To the reader: each result here is what a machine-learned model estimates the named functional would give, not a calculation or measurement. Some random noise has been added.

The ML-HSE06 hybrid DFT overall cluster binding energy (all species neutral, positive when more stable than the fully separated parts) for a vacancy with three N and one In on neighbouring lattice sites in diamond cubic Si (Fd-3m) is 8.4 eV.
For a system consisting of a complex of one vacancy and one Sn and one C on adjoining lattice sites in diamond-cubic Ge, the ML-HSE06 hybrid DFT total neutral-cluster binding energy is about 0.4 eV.
Property: sequential binding energy (energy with which the preformed neutral cluster holds one further neutral interstitial); system: the S3V cluster in diamond-cubic Ge with a single Zn interstitial attached; ML-HSE06 hybrid DFT value: about 2.4 eV.
If you need the pairing energy (neutral defects, positive if bound) for the sodium–scandium complex (Naᵢ–Scᵢ) in Si, ML-HSE06 hybrid DFT gives 0.75 eV.
Result for Ba_Si–Mg_Si in zinc blende SiGe (an ordered alloy), ML-HSE06 hybrid DFT level, binding energy (positive if they attract) (between neutral defects): 1.0 eV.
At the ML-HSE06 hybrid DFT level, the incremental binding energy (separate cluster and interstitial minus the combined complex, all neutral) for a vacancy whose nearest neighbours include one P in diamond cubic Si after capturing an interstitial vanadium atom is about 3.04 eV.
Applied to a complex of an As-for-Ge substitution and a Ta-for-Ge substitution in zinc blende SiGe (an ordered alloy), ML-HSE06 hybrid DFT gives the binding energy (positive if they attract) (between neutral defects) as 0.69 eV.
For the F_i-Ru_Si complex in zinc-blende SiGe (F-43m, no. 216, ordered alloy structure), ML-HSE06 hybrid DFT gives the binding energy of the complex (energy cost of separating the pair) for neutral defects as 1.0 eV.
